Machine-learning estimates, not calculations

At the surrogate r²SCAN+rVV10 level, Pm-3m PdCu3(110) on Fm-3m TiC(100) shows a work of separation per unit area of 2.5 J m-2.
According to surrogate r²SCAN+rVV10, V2O5(001) on top of RbDyO2(0001) has a work of separation per unit area of 0.8 J m-2.
According to surrogate r²SCAN+rVV10, VB(010) on top of YbPd(111) has a work of separation per unit area of 3.4 J m-2.
According to surrogate r²SCAN+rVV10, the RuAl(110)/MgWO4(010) interface (remark: this method failed a lab check: a work of adhesion's change between two substrates) has an interface separation energy of 0.9 J m-2.
At the surrogate r²SCAN+rVV10 level, the Ba(110)/corundum-structured Al2O3(01−12) interface (remark: this method failed a lab check: a work of adhesion's change between two substrates) shows an interface separation energy of 0.9 J m-2.
At the surrogate r²SCAN+rVV10 level, Nb5Ge3(110) on top of TeO3(01-12) (remark: this method failed a lab check: work of separation) shows a work of separation per unit area of 6.7 J m-2.
According to surrogate r²SCAN+rVV10, Ni2Si(001) on top of Sc4C3(110) (remark: this method failed a lab check: work of separation) has a work of separation per unit area of 3.4 J m-2.
At the surrogate r²SCAN+rVV10 level, PdTe(0001) on top of tetragonal MoO2(001) shows a work of separation per unit area of 1.5 J m-2.
According to surrogate r²SCAN+rVV10, CuAl2(110) on top of BaSnO3(100) (remark: this method failed a lab check: work of separation) has a work of separation per unit area of 2.4 J m-2.
According to surrogate r²SCAN+rVV10, I41/amd Mo2N(001) on Pnma BiCuS2(001) (remark: this method failed a lab check: work of separation) has a work of separation per unit area of 1.7 J m-2.
According to surrogate r²SCAN+rVV10, Fm-3m CoO(100) on Ibam SiSe2(110) has a work of separation per unit area of 0.4 J m-2.
At the surrogate r²SCAN+rVV10 level, Cr5B3(112) on top of GaSe(0001) [P63/mmc] (remark: this method failed a lab check: work of separation) shows a work of separation per unit area of 1.5 J m-2.
According to surrogate r²SCAN+rVV10, body-centered cubic W(110) on top of t-HfO2(101) (remark: this method failed a lab check: work of separation) has a work of separation per unit area of 1.8 J m-2.
At the surrogate r²SCAN+rVV10 level, GeSe(100) on top of MgTe(10-10) shows a work of separation per unit area of 0.4 J m-2.
At the surrogate r²SCAN+rVV10 level, Hf2Si(211) on top of Na(110) shows a work of separation per unit area of 1.2 J m-2.
At the surrogate r²SCAN+rVV10 level, TaS3(10-1) on top of InN(10-10) (remark: this method failed a lab check: work of separation) shows a work of separation per unit area of 0.6 J m-2.